Surrogate-model predictions for known or invented materials (not first-principles results).

ML-r²SCAN+rVV10 run on La5Sc2Ag3Sn2Sb5 (P31m) finished: interband part of Im ε(ω) at a photon energy of 2 eV = 15.3